Estimates, from a fitted model

ML-estimated Youngs modulus [GPa]
Fe25Ta3Sc9 = 180
Mn2.8Ga1.2 = 160
Gd5Mg5Fe4Si6Ir12 = 190
MgNdSbO = 100
Os17Y54 (Immm, orthorhombic) = 78
Ti0.52W0.48C = 521
B3Pb3O10F = 100
CoTeWO6 = 90